Surrogate-model predictions (not first-principles results)

When amorphous Ta<sub>0.46</sub>Bi<sub>0.3</sub>Pb<sub>0.24</sub>O<sub>1.84</sub> is calculated with ML-r²SCAN with HSE06's shift (remark: a learned potential made the glass; this method failed a lab check), the estimated Tauc bandgap E<sub>g</sub> is 3.84 eV.